Q: What does ML-r2SCAN give for La3Ti2O4N3 (Immm)?
A: The CBM effective mass is 0.62 m₀.